Predictions of a model fitted to DFT for known or invented materials (not simulated directly).

ML-r²SCAN run on La0.58Y0.42 metallic glass (remark: a learned potential made the glass) finished: formation energy = 0.04 eV/atom
ML-r2SCAN+rVV10 run on amorphous Sb21Te52S27 (remark: a learned potential made the glass) finished: formation energy = -0.01 eV/atom
ML-r²SCAN run on Fe0.67Zr0.04Si0.07P0.22 metallic glass (remark: a learned potential made the glass) finished: formation energy = -0.22 eV/atom
ML-r²SCAN run on W0.54La0.46 metallic glass (remark: a learned potential made the glass) finished: formation energy = 0.37 eV/atom
ML-r2SCAN+rVV10 run on a-In2O3 (remark: a learned potential made the glass) finished: formation energy = -1.77 eV/atom
ML-r2SCAN+rVV10 run on a-Ti0.39La0.31Ta0.3O1.995 (remark: a learned potential made the glass) finished: formation energy = -3.41 eV/atom
ML-r2SCAN+rVV10 run on amorphous Sb45Ge10Se45 (remark: a learned potential made the glass) finished: formation energy = -0.09 eV/atom
ML-r2SCAN+rVV10 run on amorphous Ti81Si19 oxynitride with 30% N (remark: a learned potential made the glass) finished: formation energy = -2.66 eV/atom
ML-r2SCAN+rVV10 run on amorphous Al54Ti23Si23 oxide (remark: a learned potential made the glass) finished: formation energy = -3.15 eV/atom
ML-r2SCAN+rVV10 run on Zr0.73Ni0.27 metallic glass (mass density 2.268 g cm⁻³) (remark: a learned potential made the glass) finished: formation energy = -0.06 eV/atom
ML-r2SCAN+rVV10 run on a-Ge0.3Te0.47Se0.23 (remark: a learned potential made the glass) finished: formation energy = -0.02 eV/atom
ML-r2SCAN+rVV10 run on a-SiYBOxNy (Si:Y:B = 73:19:8, O:N = 80:20) (remark: a learned potential made the glass) finished: formation energy = -2.67 eV/atom
ML-r2SCAN+rVV10 run on a-Hf0.64Al0.23Sr0.13O1.755 (remark: a learned potential made the glass) finished: formation energy = -3.60 eV/atom
ML-r2SCAN+rVV10 run on a-Si0.4Ba0.31Ge0.29O1.69 (remark: a learned potential made the glass) finished: formation energy = -2.72 eV/atom
ML-r2SCAN+rVV10 run on amorphous Hf71Zr20Y9 oxynitride with 39% N (remark: a learned potential made the glass) finished: formation energy = -2.92 eV/atom
ML-r²SCAN run on Zr0.61Ga0.2Ge0.19 metallic glass (remark: a learned potential made the glass) finished: formation energy = -0.49 eV/atom